Estimated by a model fitted to DFT

compound, symmetry, system, theory, remark, result
monoclinic HfO2, P21/c, I on O's site next to W on Hf's site, ML-estimated HSE06, shallow levels aren't counted, (2+/3+) charge transition level above the VBM 2.49 eV
cubic CaF₂, -, Mo_Ca-P_Ca, ML-HSE06, -, Eb for Mo_Ca′ + P_Ca′′′ → (Mo_Ca-P_Ca)′′′′ (positive if bound) 0.92 eV